These calculated values have been blurred a little, so none is exact.

Estimated (2+/+) thermodynamic transition level above the valence band edge for the (C_O–Ca_Al) defect complex in corundum (alumina) (remark: the host may rearrange around C_O–Ca_Al(+2)) (approximate r²SCAN): about 1.5 eV.
Approximate r²SCAN+rVV10 with HSE06 band edges E_v(MoO3) - E_v(WSSe) for a WSSe/molybdenum trioxide van der Waals heterostructure (remark: unreliable, as it has next to no gap; this method failed a lab check: barrier for holes): -2.84 eV.
The E_c(arsenene) - E_c(SnSe) obtained with approximate r²SCAN+rVV10 with HSE06 band edges for an arsenene/tin selenide van der Waals heterostructure is 0.11 eV.
Next is the (Al_Si–F_O) defect complex in zircon (ZrSiO4), where approximate HSE06 puts the E_b for neutral pair from neutral constituents (isolated defects minus complex) at 6.22 eV.
The approximate HSE06 value of the E_b for Cl_O⁺ + N_O⁴⁺ ⇌ (Cl_O–N_O)⁵⁺ (isolated defects minus complex) for the (Cl_O–N_O) defect complex in monoclinic zirconia (No. 14) (remark: Cl_O–N_O(+5) may not be converged) is about -0.25 eV.
The E_v(B6P) - E_v(ZrO2) that approximate r²SCAN+rVV10 with HSE06 band edges assigns to the rhombohedral boron subphosphide (01-12)/orthorhombic zirconia (210) interface is about 3.1 eV.
We report the approximate r²SCAN (VASP, relaxed) ΔΦ_Bn for the As impurity with 1 titanium and 6 silicon neighbours in a cavity of the amorphous Ti0.50Si0.50 overlayer contacting the Si substrate (site 3 of wide sample 2) as -0.03 eV.
The value we adopt for the approximate r²SCAN (Ansatz, on VASP's structure, k points: 4) ΔΦ_Bn of silicon contacted by amorphous Ti0.50Si0.50 (sample 14) with S in place of Si at site 1 of plane 2 (4 neighboring Si atoms) is about -0.05 eV.
Evaluating the (4+/2+) thermodynamic transition level above the valence band edge for the (C_P–C_P) defect complex in ZB indium phosphide (remark: at or just beyond a band edge in HSE06) with approximate HSE06 gives about 0.15 eV.
For cubic silicon (111) contacted by hexagonal cadmium (0001) (remark: this method failed a lab check: a barrier's change between two metals on one substrate), we find the approximate r²SCAN+rVV10 with HSE06 band edges n-SBH to be about 0.83 eV.
In approximate r²SCAN, the E_seg (from bulk Ge) associated with Mg_Ge or Mg_Si at the Ge/Si(001) interface (0.84 x 10^14 cm^-2) is about 0.14 eV.
As for F on O's site next to La on Zr's site in HfZrO4 (Pc, an ordered alloy), the energy of the lowest-lying structure found with net charge 0 and pair distance 4.5 Å, referenced to the closest pair with approximate r²SCAN comes out at about 0.1 eV.
If you need the ΔΦ_Bn for silicon contacted by amorphous Ni0.50Si0.50 (sample 4) with Ga in place of Si at site 3 of plane 3 (4 neighboring Si atoms), approximate r²SCAN (VASP, unrelaxed, k points: 8) gives about 0.22 eV.
We consider P21/m V2O5(001) on P-3m1 Li2CeP2(0001), for which the approximate r²SCAN+rVV10 with HSE06 band edges E_c(V2O5) - E_c(Li2CeP2) is about -0.82 eV.
In the approximate r²SCAN description of diffusion of interstitial Zn in ordered ferroelectric HZO (No. 7, neutral charge state), the upper bound on the 3D migration barrier is about 2.25 eV.
The unrelaxed work of adhesion for a crystalline Mo3TaN4/a-ZrO2 gate stack, with 4.5 interfacial O atoms per nm² (remark: a learned potential made the glass), according to approximate r²SCAN, is 4.61 J/m^2.
Going by approximate HSE06, the E_b for Cl_O⁺ + H_i⁰ ⇌ (Cl_O–H_i)⁺ (isolated defects minus complex) for the (Cl_O–H_i) defect complex in cuprous oxide (No. 224) should be about 0.62 eV.
